Learned estimates of DFT results for materials that may not exist (not simulated directly)

| compound | symmetry | functional | remark | result |
|---|---|---|---|---|
| V2Mn3Ga | Cmmm | ML-r2SCAN | - | bulk modulus 95 GPa |
| SiGe (Ge fraction 0.9375)/SiGe (Ge fraction 0.75) interface grown on Si(001) | - | ML-HSE06 with spin–orbit coupling | this method failed a lab check | hole barrier from the first layer into the second 0.20 eV |